| formula | symmetry | case | theory | remark | result |
|---|---|---|---|---|---|
| monoclinic GeTe2O6 | #9 | - | ML-DFT-r2SCAN | - | predicted band gap 4.13 eV |
| tetragonal HfZrSc14VTe4 (213) surface | #107 | - | ML-DFT-r2SCAN | - | surface energy per unit area 1.09 J/m² |
| monoclinic Sb4Se3S3 | #11 | S_Se + Se_S antisite pair, charge: 0 | ML-r²SCAN+rVV10 | - | E_f (close antisite pair) -0.04 eV |
| Ga2S2(CN2) | P-3m1 | S migration by the vacancy mechanism, charge: -2, path: the easiest | ML-HSE06 on a learned potential's paths | - | E_m 1.22 eV |
| Mg2Si2HgAs4P2 | P1 | - | ML-DFT-r2SCAN | - | static ε_r 13.3 |
| TiSb on InGaP2(110) | - | - | ML-DFT-r2SCAN | - | interface energy E_int 0.38 J/m² |
| Fm-3m KF(100) on Pnma LaYO3(100), fit 2 | - | - | ML-r²SCAN+rVV10 with HSE06 band edges | - | E_v(KF) - E_v(LaYO3) -3.31 eV |
| trigonal SrTiTeO6 | #149 | - | ML-DFT-r2SCAN | - | static ε_r 12.7 |
| hexagonal Sc | #194 | single titanium impurity atom | ML-DFT-r2SCAN | - | solution energy referenced to the solute's elemental chemical potential 0.48 eV |
| LiAl2AgSe4 | P21/m | - | ML-r²SCAN+rVV10 | - | bulk modulus 45.8 GPa |
| tungsten diselenide monolayer supported on copper(100) | - | - | ML-r²SCAN+rVV10 | - | unrelaxed W_sep 0.86 J/m² |
| crystalline TaZrN2 deposited on a-Al2O3 | - | - | ML-DFT-r2SCAN | a learned potential made the glass; this method failed a lab check | effective work function (EWF) 4.53 eV |
| rhombohedral TiV4W4Sn | #160 | - | ML-DFT-r2SCAN | - | bulk modulus 219 GPa |
| trigonal NaCaNdF6 | #143 | - | ML-DFT-r2SCAN | - | formation energy -3.88 eV per atom |
| BaAgSb(10-10) deposited on dicalcium silicide (001), lattice match 2 | - | - | ML-r²SCAN+rVV10 with HSE06 band edges | - | E_v(BaAgSb) - E_v(Ca2Si) 0.09 eV |
| orthorhombic Y2Te3 | #70 | migration of the tellurium vacancy, ion charge: -2, path: the easiest | ML-r²SCAN+rVV10 on a learned potential's paths | - | E_m 1.70 eV |
| triclinic Ra6Sr8Sn2GeO20 | #2 | - | ML-DFT-r2SCAN | - | effective mass of holes 4.4 m0 |
| Cl in the Al matrix (T = 450 K) | - | - | ML-DFT-r2SCAN | - | grain-boundary segregation free energy ΔG_seg -1.41 eV |
| rhombohedral AgInO2 | #160 | indium monovacancy, in the growth environment that most promotes this defect | ML-r²SCAN+rVV10 with HSE06 band edges | further charges may be stable | defect formation energy with E_F halfway between the VBM and CBM 5.06 eV |
| orthorhombic FeNi2Co5 | #71 | - | ML-DFT-r2SCAN | without LO-TO splitting | ω_max(Γ) 296 cm⁻¹ |
| Fe(110) on LiGaO2(100) (β-NaFeO2 structure) | - | - | ML-r²SCAN+rVV10 | this method failed a lab check | W_sep 2.29 J/m² |
| trigonal Cs3Na2UCl9 | #164 | - | ML-r²SCAN+U+rVV10 and HSE06 | - | electronic contribution to the dielectric constant 2.64 |
| W3Ga deposited on a-Al2O3 | - | - | ML-DFT-r2SCAN | a learned potential made the glass; this method failed a lab check | effective work function (EWF) 4.14 eV |
| PbHfxTi1−xO3 (x = 0.25)/lead titanate heterostructure on KTaO3(001) | - | - | an ML model of a dielectric-dependent hybrid + SOC | this method failed a lab check | E_c(PbTiO3) - E_c(PbHf0.25Ti0.75O3) 0.05 eV |
| Mn4SiS6 | Cc | - | ML-DFT-HSE06 | - | predicted band gap 2.96 eV |
| LuOBr | P4/nmm | - | ML-DFT-HSE06 | - | electronic contribution to the dielectric constant 3.95 |
| rhombohedral Sr2ZrSi(ScO3)4 | #148 | - | ML-DFT-r2SCAN | - | bulk modulus 140 GPa |
| Co3Mo on amorphous Al2O3 | - | - | ML-DFT-r2SCAN | a learned potential made the glass; this method failed a lab check | effective work function (EWF) 4.33 eV |
| I41md NbAs(101) on Pnma SrH2(001) | - | - | ML-r²SCAN+rVV10 | this method failed a lab check | W_sep 1.39 J/m² |
| orthorhombic Ac3BiSe3 | #31 | - | ML-DFT-r2SCAN | - | formation energy -2.05 eV per atom |
| GeHfB2As4O13 | P1 | - | ML-DFT-HSE06 | - | electronic contribution to the dielectric constant 2.90 |
| copper aluminum disulfide (110) deposited on GST(0001) | - | - | ML-r²SCAN+rVV10 with HSE06 band edges | - | E_v(CuAlS2) - E_v(Ge2Sb2Te5) -0.94 eV |